Properties predicted by machine learning for known or invented materials (not first-principles results)

With ML-r²SCAN+rVV10 with HSE06 band edges, we obtain for P63mc BeO(0001)A on I4/mmm Ca4As2O(001) a valence band discontinuity ΔEv (positive if higher in BeO) of -4.45 eV.

Calculations on Fm-3m PbS(100) on Pnma PbCl2(100) with ML-r²SCAN+rVV10 with HSE06 band edges yield a valence band discontinuity ΔEv (positive if higher in PbS) of 3.26 eV.

With ML-r²SCAN+rVV10 with HSE06 band edges, we obtain for Ge (111) on top of orthorhombic CsPbBr3 (010) a valence band discontinuity ΔEv (positive if higher in Ge) of 0.90 eV.

With ML-r²SCAN+rVV10 with HSE06 band edges, we obtain for CaSO4 (001) on top of LaNbO4 (22-1) a valence band discontinuity ΔEv (positive if higher in CaSO4) of -0.68 eV.